Values estimated by a neural network for materials that may not exist (not first-principles results)

Q: What does an ML model of a dielectric-dependent hybrid + spin-orbit coupling give for the PbSnO3/AgTaO3 heterojunction, (001) orientation, at the in-plane lattice constant of SrZr0.25Ti0.75O3 (remark: this method failed a lab check)?
A: The electron barrier from PbSnO3 into AgTaO3 is 0.16 eV.

Q: What does an ML model of a dielectric-dependent hybrid + spin-orbit coupling give for the β-Al1.25In0.25Ga0.5O3/β-Al0.5Ga1.5O3 heterojunction, (−201) orientation, at the in-plane lattice constant of β-Al1.5In0.5O3 (remark: this method failed a lab check)?
A: The electron barrier from β-Al1.25In0.25Ga0.5O3 into β-Al0.5Ga1.5O3 is -0.45 eV.

Q: What does an ML model of a dielectric-dependent hybrid + spin-orbit coupling give for the BaZrO3/KNbO3 heterojunction, (001) orientation, at the in-plane lattice constant of YInO3 (remark: this method failed a lab check)?
A: The electron barrier from BaZrO3 into KNbO3 is -2.00 eV.

Task: estimate the ML model of a dielectric-dependent hybrid + spin-orbit coupling result for β-Al0.75Ga1.25O3/β-Al1.5Ga0.5O3 on β-Al0.75In0.5Ga0.75O3(010) (remark: this method failed a lab check).
Answer: electron barrier from β-Al0.75Ga1.25O3 into β-Al1.5Ga0.5O3 0.66 eV